amorphous Ca43Si32La14B11 oxynitride with 49% N was studied in ML-r²SCAN+rVV10 (remark: a learned potential made the glass), where its ΔEf equals -2.3 eV atom⁻¹.
Within ML-r2SCAN, rhombohedral HoLu3Fe4Co2W6 (space group R3m) is found to have a shear elastic modulus of 70 GPa.
non-crystalline Hf46Se28S26 (at.%) was studied in ML-r²SCAN+rVV10 (remark: a learned potential made the glass), where its ρ equals 9.5 g/cm^3.
non-crystalline Ge5P13Te40Se42 (at.%) was studied in ML-r²SCAN+rVV10 (remark: a learned potential made the glass), where its ΔEf equals 0.0 eV atom⁻¹.
single-layer SnSe contacted by PdTe2 was studied in ML-r²SCAN+rVV10, where its unrelaxed W_sep equals 0.4 J/m2.
W on O-terminated diamond(001) was studied in ML-r²SCAN with HSE06 band edges (remark: this method failed a lab check), where its electron Schottky barrier equals 3.3 eV.
Within ML-r2SCAN, monoclinic Fr3Rb2IO6 (space group C2/m) is found to have a mh* of 7 m_0.
Within an ML model of the study of a defect (r²SCAN, against HSE06's band edges), F on S's site in BaZnS2 (space group Pnma) (remark: further charges may be stable) is found to have an E_f(defect) at EF = (EV + EC)/2 for the most favorable chemical potentials of 0.6 eV.
trigonal BiTiRuO6 (space group P312) was studied in ML-r²SCAN+rVV10, where its electron effective mass equals 2.5 m_0.
crystalline TaWN2 on amorphous HfO2, with 7 interfacial O atoms per nm² was studied in ML-r2SCAN (remark: a learned potential made the glass), where its rigid work of separation equals 4.3 J/m2.
Within ML-r²SCAN on a learned potential's paths, V_Co migration in trigonal Ba6Ga2Fe2Co11O29 (space group P-3m1) (path: the easiest) is found to have a migration barrier Em of 2.1 eV.
Within ML-r2SCAN, BeInGaGeN4 (space group I-4) (temperature: 300) is found to have a κL (avg., isotopically pure, 300 K, r2SCAN-BTE) of 43 W m-1 K-1.
cubic CaCd3S4 (space group P-43m) was studied in ML-r²SCAN+rVV10, where its predicted band gap Eg equals 2.1 eV.
a Re3B/O-terminated diamond(001) stack was studied in ML-r²SCAN with HSE06 band edges (remark: this method failed a lab check), where its electron Schottky barrier equals 3.1 eV.
the interface between RuAl(110) and SiC(110) (zinc blende type) was studied in ML-r²SCAN+rVV10 with HSE06 band edges, where its electron Schottky barrier equals 0.7 eV.
Within ML-HSE06, TlInF4 (space group P21/m) is found to have a predicted band gap Eg of 4.6 eV.
The (100) surface of La31Cr (space group Pm-3m) was studied in ML-r2SCAN, where its E_vac − EF equals 2.8 eV.
amorphous Si0.96La0.04Ox was studied in ML-r²SCAN+rVV10 (remark: a learned potential made the glass), where its Young's modulus (Y) equals 67 GPa.
Within ML-r²SCAN+rVV10, the interface between Ag(111) and α-MoB-structured WB(112) (remark: this method failed a lab check) is found to have an interfacial work of separation of 2.4 J/m2.
tetragonal Ca5Sn2Sb (space group I4/mcm) was studied in ML-r2SCAN, where its bare plasma frequency ωpl equals 0.6 eV.
Within ML-r²SCAN+U+rVV10, triclinic C4H20BeCl4O18V6 (space group P-1) is found to have a bulk modulus K of 26 GPa.
monoclinic Sc3Zn2Fe3Cu2Au2 (space group Cm) was studied in ML-r2SCAN, where its bulk modulus K equals 114 GPa.
Within ML-DD-RSH-CAM, the point defect Ba_O in tetragonal Ba3Ce2O7 (space group I4/mmm) (remark: further charges may be stable) is found to have a (+/0) charge transition level above the VBM of 4.3 eV.
hexagonal NiGa3 (20-21) (space group P63/mmc) was studied in ML-r²SCAN+rVV10, where its specific surface energy equals 0.9 J/m2.